Machine-learning estimates, not calculations

c-boron arsenide, (C_As + Ta_B) complex | surrogate HSE06 (remark: shallow levels aren't counted) | transition level above valence band (0/-1): 1.71 eV
ZrO2 (space group P42/nmc), Ca migration by the interstitial mechanism, tetragonal, charge +2 | ML-estimated r2SCAN | migration barrier: 2.08 eV
4H-SiC (space group P63mc), Ga on Si's site next to interstitial Cl | estimated HSE06 | binding energy (positive if they attract) (Ga_Si(-1) + Cl_i(+1) → Ga_Si–Cl_i(0)): 0.83 eV
magnesium oxide, vacancy-mediated Mn diffusion on the Mg sublattice, q=0 | ML-predicted r2SCAN | migration barrier: 2.65 eV